compound; space group; system; method; remark; result
Sc₄Mg₂Ho₄BClO₁₅; P2/m; -; ML-r²SCAN; 4f levels left out; estimated bandgap 3.97 eV
Ti6Sc2N; P4/mmm; -; ML-r²SCAN; -; estimated bandgap 0.00 eV
Ni₃CaSr; Cmcm; (010)-oriented surface; ML-r²SCAN; -; work function Φ 2.48 eV
TiAl(101) bonded to corundum-structured Ga₂O₃(112̄0); -; -; ML-r2SCAN+rVV10 with HSE06 band edges; -; barrier height Φ_Bn 0.19 eV
Ti₃Mn₅Ca₇SrO₂₄; Cm; -; ML-r2SCAN+U; -; CBM effective mass 0.52 m_0
amorphous Si65Ba35 oxynitride with 32% N; -; -; ML-r2SCAN+rVV10; a learned potential made the glass; density ρ 3.93 g cm⁻³
monolayer MoSSe (S side down) on IrO2(110); -; -; ML-r2SCAN+rVV10 with HSE06 band edges; this method failed a lab check; barrier height Φ_Bn 1.15 eV
Al₂HgTe₄; I4̄; -; ML-r2SCAN+rVV10; -; CBM effective mass 0.250 m_0
CuGeB₂O₆; R3̄; -; ML-HSE; -; ε_∞ 3.49
glassy Si₀.₇₄P₀.₁₇Al₀.₀₉O₂.₀₄; -; -; ML-r2SCAN+rVV10; a learned potential made the glass; E_form -2.86 eV atom⁻¹
YNi contact on ZnSe(001); -; -; ML-r²SCAN; -; interface energy E_int -1.41 J/m2
AlCuSm; P6̄2m; -; ML-r²SCAN; -; resistivity ρ at 300 K 52 micro-ohm cm